Surrogate-model predictions

compound; theory; remark; work of separation [J/m²]
Ti3AlC2(0001)/PtSb(10-10) interface; ML-estimated r²SCAN+rVV10; -; 3.2
Ni3Ge(111)/Bi4Se3(0001) interface; ML-estimated r²SCAN+rVV10; -; 1.2
Ir(110)/MgPd(111) interface; ML-estimated r²SCAN+rVV10; -; 4.2
LaRu2(111)/MgCl2(0001) interface; ML-estimated r²SCAN+rVV10; this method failed a lab check: work of separation; 0.4
RuO2(110)/InGaSb2(100) [zincblende (110)] interface; ML-estimated r²SCAN+rVV10; this method failed a lab check: work of separation; 1.4
BaZrO3(100)/RbAu(100) interface; ML-estimated r²SCAN+rVV10; -; 0.8
HfSi2(010)/LuNbO4(010) interface; ML-estimated r²SCAN+rVV10; this method failed a lab check: work of separation; 2
hexagonal MoS2(0001)/KPrS2(0001) interface; ML-estimated r²SCAN+rVV10; -; 0.3
Pnma Ru2Si(010) on P3121 Se(10-10); ML-estimated r²SCAN+rVV10; this method failed a lab check: work of separation; 2.3
AlNbO4(110)/Mg2Sn(111) interface; ML-estimated r²SCAN+rVV10; -; 0.9
Pb(100)/TaAs2(20-1) interface; ML-estimated r²SCAN+rVV10; -; 1.2
Ag2F(01-11)/Be(0001) interface; ML-estimated r²SCAN+rVV10; -; 1.9
hexagonal Co(10-11)/In(001) interface; ML-estimated r²SCAN+rVV10; -; 2.3
Mo2N(101)/La2O2Te(103) interface; ML-estimated r²SCAN+rVV10; this method failed a lab check: work of separation; 1.9
NbSi2(11−21) (C40 structure)–Fe(110) interface; ML-estimated r²SCAN+rVV10; this method has passed no lab check, and failed one on pairs that react; 4.1
LaAsTe(001)/CaHI(001) interface; ML-estimated r²SCAN+rVV10; -; 0.3